Approximate values: calculated results with some random noise added.

With approximate DFT-HSE06, the (+3/+2) thermodynamic transition level above the valence band edge for a vacancy of O next to a vacancy of Y in cubic Y2O3 (Ia-3) (remark: the host may rearrange around v_O–v_Y(+3); the host may rearrange around v_O–v_Y(+2)) is 0.7 eV.
Method: approximate r²SCAN+rVV10 with HSE06 band edges; property: conduction band offset ΔEc (positive if lower in SnO); structure: a CdP2(100) (Pna2_1)/SnO(001) (P4/nmm) junction; value: about 1.1 eV.
The value we adopt for the approximate r²SCAN+rVV10 with HSE06 band edges conduction band offset ΔEc (positive if lower in WTe2) of a bilayer with HfSSe on top of WTe2 (remark: unreliable, as it has next to no gap) is about -0.98 eV.
With approximate DFT-r2SCAN, the interfacial segregation energy relative to bulk In0.5Ga0.5As for C_As or C_P at the In0.5Ga0.5As/InP(001) interface (incorporated dose: 1.43x10^14 at/cm2) is 0.09 eV.
The approximate PBE0 value of the E_bind for La_Hf^-1 + Ta_Hf^+1 -> (La_Hf-Ta_Hf)^0 (energy released on pairing) for La on Hf's site next to Ta on Hf's site in monoclinic HfO2 (P21/c) is 0.1 eV.
With exchange and correlation described by approximate DFT-r2SCAN, the migration energy barrier Em parallel to the (0 0 1) plane for diffusion of the N_O-V_O complex in hexagonal beryllium monoxide (P6_3mc, no. 186, wurtzite, q = -1) (remark: At the highest saddle the closed shell isn't the lowest electronic state) is about 4.94 eV.
In the approximate r²SCAN+rVV10 with HSE06 band edges description of an InAs(100) (F-43m)/ThOS(001) (P4/nmm) junction, the valence band offset ΔEv (positive if lower in ThOS) is about 2.17 eV.
As for a Ga2AsP(100) (P-4m2) [zincblende (110)]/ThCl4(100) (I4_1/amd) junction, the valence band offset ΔEv (positive if lower in ThCl4) with approximate r²SCAN+rVV10 with HSE06 band edges comes out at 2.53 eV.
